A fitted model's guesses (not simulated directly):

Formula & Symmetry & Functional & Result \\
\hline
Ac3CaSn2Se9 & P-3m1, #164 & ML-DFT (r2SCAN) & density of states at the Fermi energy including spin-orbit interaction 0.162 per eV per atom \\
Ca2Rh6B & Fm-3m, #225 & ML-DFT (r2SCAN) & interband ε2 at 1.25 eV 34.8 \\
CaNi5In7 & Imm2 & ML-DFT (r2SCAN) & frequency of the highest phonon mode 238 cm-1 \\
Na2HfSi2Br14 & Ccc2, #37 & ML-r2SCAN+rVV10 & energy separation to the next conduction band 0.00 eV \\